Machine-learning estimates, not calculations

formula; theory; remark; ideal work of separation [J/m^2]
monoclinic Nb₆C₅(110) on top of hexagonal WC(10-11); ML-estimated r2SCAN+rVV10; -; 3.8
cubic PtSn₂(110) on top of rhombohedral LaAlO₃(11-20); ML-estimated r2SCAN+rVV10; this method failed a lab check: work of separation; 0.7
orthorhombic Pt₂Ge₃(001) on top of chalcopyrite CaGeN₂(100); ML-estimated r2SCAN+rVV10; this method failed a lab check: work of separation; 2.13
hexagonal Tm(10-10) on top of tetragonal Sr₃Ti₂O₇(001); ML-estimated r2SCAN+rVV10; this method failed a lab check: work of separation; 1.72
trigonal La₂O₃(0001) on top of tetragonal BaHI(001); ML-estimated r2SCAN+rVV10; -; 0.3
Ni(111)/NiGe(011); ML-estimated r2SCAN+rVV10; this method has passed no lab check, and failed one on pairs that react; 3.11
P63/mmc Ti2AlN(0001) on I4/mmm ZrAl3(101); ML-estimated r2SCAN+rVV10; -; 3.74
R-3m RbSmO2(0001) on P63mc GaN(10-10); ML-estimated r2SCAN+rVV10; -; 0.49
P63/mmc Ti2GaC(0001) on P-3m1 Hf2N2S(0001); ML-estimated r2SCAN+rVV10; this method failed a lab check: work of separation; 3.51
P63/mmc Ti(10-10) on Fm-3m NbN(100); ML-estimated r2SCAN+rVV10; -; 3.75
Pnma IrSi(101) on P63/mmc Mg(0001); ML-estimated r2SCAN+rVV10; -; 2.22
trigonal SrMg₂Sb₂(0001) on top of orthorhombic FeP₂(101); ML-estimated r2SCAN+rVV10; -; 1.26
orthorhombic CrB(010) on top of tetragonal Zr₃Te(100); ML-estimated r2SCAN+rVV10; -; 3.99
CsCl-type PrMg(100) on top of hexagonal NdGa₂(10-12); ML-estimated r2SCAN+rVV10; -; 2.32
P4/nmm HfSiS(001) on Fm-3m TaC(100); ML-estimated r2SCAN+rVV10; -; 0.76
Pnma GaO2H(100) on I-42m Cu2HgSiTe4(110); ML-estimated r2SCAN+rVV10; -; 0.36